Estimates only: a machine-learned model predicted what each named method would give, and no value below is a calculation or measurement. Some random noise has been added.

The ML-DFT-HSE06 value of the defect-pair binding energy (all species neutral, positive for attraction) for the first-neighbour pair formed by one chromium atom in place of a host Te atom and the sulfur-on-Mo substitution in 1L MoTe2 is 2.5 eV.
Evaluating the binding energy for neutral defects (> 0 is attractive) for the Sb–Au complex (Sb_In–Au_i) in bixbyite diindium trioxide (Ia-3, cubic) with ML-DFT-HSE06 gives 0.6 eV.
As for the Na_{i}-Zr_{i} associate in bixbyite indium oxide (Ia-3, cubic), the pair binding energy (neutral pair from neutral constituents, positive if bound) with ML-DFT-HSE06 comes out at about -0.4 eV.
If ML-DFT-HSE06 is used for a complex of lithium replacing aluminum and an interstitial molybdenum atom in AlN, the resulting binding energy E_b (positive if bound) for neutral defects is 7.95 eV.
The binding energy (positive if they attract) (between neutral defects) for a defect pair of Hf substituting for Ga and interstitial Ag (Hf_Ga–Ag_i) in zinc-blende GaAs, according to ML-DFT-HSE06, is 1.1 eV.
The binding energy Eb (neutral pair from neutral constituents, energy cost of separating the pair) that ML-DFT-HSE06 assigns to a Ti-for-Zr substitution adjacent to a Ti-for-Zr substitution in monoclinic ZrO2 (No. 14) is 0.50 eV.
Property: complex binding energy for neutral pair from neutral constituents (positive = bound); system: a cobalt interstitial complexed with germanium on the silicon site in 3C-carborundum (F-43m); ML-DFT-HSE06 value: 0.7 eV.
The predicted binding energy of the complex (neutral defects, isolated defects minus complex) for a complex of interstitial fluorine and interstitial niobium in CuAu-I ordered In₀.₅Ga₀.₅As (alloy in an ordered configuration), using ML-DFT-HSE06, is 1.2 eV.
Next is a defect pair of a Ga vacancy and La replacing Ga in GaP, where ML-DFT-HSE06 puts the binding energy (positive if they attract) (between neutral defects) at 1.72 eV.
Checked the ML-DFT-HSE06 binding energy E_b (positive = bound) for neutral pair from neutral constituents for a nearest-neighbor Li(La)–P(O) pair in rhombohedral lanthanum aluminate (R-3c) and got 3.08 eV.
Note that the ML-DFT-HSE06 binding energy (isolated defects minus complex) for neutral pair from neutral constituents for a Zr interstitial neighboring Fe on the Sn site in α-SnO is 0.95 eV.
ML-DFT-HSE06 pairing energy for neutral pair from neutral constituents (> 0 is attractive) for Cd on Ti's site next to Sc on Sr's site in tetragonal SrTiO3 (I4/mcm): 3.4 eV.
Applied to the nearest-neighbour configuration of a single tungsten adatom and the Ga_Mo substitutional defect in 1L MoS2, ML-DFT-HSE06 gives the defect binding energy (pair and separate parts all uncharged, positive means bound) as 2.5 eV.
